ML-r2SCAN meta-GGA predicts that the diamond(100)/Co interface has an interfacial energy per unit area (γ_int) of 4.4 J/m². ML-r2SCAN+rVV10 gives the NaF(H2O)2 bilayer (remark: this method failed a lab check) a separation work of 0.55 J/m². ML-HSE06 hybrid DFT predicts that the (100) face of orthorhombic Ta2CaO6 (from the bulk band edges) has an ionization potential of 8.4 eV. ML-r2SCAN with HSE06 band edges gives a nitrogen substitutional on oxygen (N_O) in Be2Ge3O8 in P21/c, #14 (under the most favorable growth conditions for the defect) (remark: further charges may be stable) an E_form (EF at midgap) of 2.8 eV. ML-r2SCAN meta-GGA gives Pu5Li2N6 in R-3m, #166 a shear modulus G of 73 GPa. ML-r2SCAN+U gives the (001) surface of Zn4CaO5 in C2/m (from the bulk band edges) an ionization potential of 5.2 eV. ML-r2SCAN meta-GGA gives alpha-Hg2Te2O7 (remark: without LO-TO splitting) a highest optical phonon frequency at Γ of 787 cm^-1. ML-r2SCAN meta-GGA predicts that Ta10Co3Te4W19 in P21/m, #11 has a predicted band gap of 0.0 eV. ML-r2SCAN+rVV10 with HSE06 band edges gives a tetragonal BiOI(001)/hexagonal Si3N4(10-10) stack a hole barrier from BiOI into Si3N4 of -0.5 eV. ML-r2SCAN meta-GGA predicts that the Lu3V–HfO2 interface (remark: a learned potential made the glass) has a rigid work of separation of 4.1 J/m². ML-r2SCAN+U gives the (010) face of GaCoY2O6 in P21/c, #14 (from the bulk band edges) an ionization potential of 6.7 eV. ML-r2SCAN, quasi-harmonic to first order gives Cu8Zn5La4LiTe2 in P-1, #2 an average linear CTE at 300 K (r2SCAN) of 17 ppm/°C. ML-r2SCAN+U predicts that Cr2Ni2Ge2O9 in Cc, #9 (for T = 300 K) has an isotope-pure lattice thermal conductivity (LTC) of 16 W/m-K. ML-r2SCAN with hybrid band edges gives Hf0.8Mg0.2O1.8/4H-SiC (remark: a learned potential made the glass; this method failed a lab check) an electron barrier from 4H-SiC into Hf0.8Mg0.2O1.8 of 0.9 eV. ML-r2SCAN+rVV10 predicts that Ba3SrSeS3 in C2/m has an electron band mass of 0.4 m_e. ML-r2SCAN+rVV10 predicts that Ga(010) in contact with Sr-terminated SrZrO3(101) (remark: this method failed a lab check) has a work of interfacial separation per unit area of 1.1 J/m². ML-r2SCAN+rVV10 predicts that glassy Zn/Ti-doped SiO₂ (11 cation % Zn and 6 cation % Ti) (remark: a learned potential made the glass) has an energy of formation of -2.9 eV atom⁻¹. ML-r2SCAN+rVV10 with HSE06 band edges predicts that 1L ZrS3 on a ZrSiSe electrode (remark: this method failed a lab check) has a ΦBn of 0.3 eV. ML-HSE06 hybrid DFT predicts that interstitial Cd in CdZnS2 in P-4m2 (remark: further charges may be stable) has a donor level (+/0) above Ev of 2.3 eV. ML-r2SCAN meta-GGA gives the (100) face of InLiSi2As4 in I-42m, #121 an ionization potential of 4.9 eV. ML-r2SCAN with HSE06 band edges predicts that BeCu on Ge(110) (remark: this method failed a lab check) has a ΦBn of 0.5 eV. ML-r2SCAN meta-GGA gives Y3Ge5Bi2Pd in Cm, #8 an ωp of 3.7 eV. ML-r2SCAN+rVV10 gives Sb and Hg on each other's sites in BaHg2Sb2 in Pnma (charge: 0) a site-exchange energy for two neighboring atoms of 1.2 eV. ML-r2SCAN meta-GGA gives the AlN(0001)/Hf2Ga interface an interfacial energy per unit area (γ_int) of 1.5 J/m².